At the ML-r2SCAN meta-GGA level, Ce8S3N4O3 (C2/m) shows a formation energy per atom of -2.55 eV per atom. At the ML-r2SCAN+rVV10 with HSE06 band edges level, the corundum-structured Al2O3(11−20)–In(101) interface shows an n-type Schottky barrier height of 2.76 eV. According to ML-r2SCAN meta-GGA, the (100) facet of N5Sc4Ta (C2/m) has a surface formation energy of 1.46 J/m^2. According to ML-r2SCAN meta-GGA, melt-quenched amorphous 47.7La2O3·35.8Al2O3·16.5ZrO2 (remark: a learned potential made the glass) has a static dielectric constant ε0 of 19.0. According to ML-r2SCAN meta-GGA, CrMo3Ta4 (P4/mmm) has an electrical resistivity at 300 K of 9.5 μΩ·cm. According to ML-r2SCAN meta-GGA, Cs2H5MgRb (Immm) has a formation energy per atom of -0.30 eV per atom. At the ML-r2SCAN meta-GGA level, Cl3Cs3Mo6O25Sb2Sn2 (P-1) shows a valence-band hole effective mass of 8.4 m_0. According to ML-r2SCAN with HSE06 band edges, a PtGe2/GaP(110) stack (remark: this method failed a lab check) has an n-type Schottky barrier height of 1.45 eV.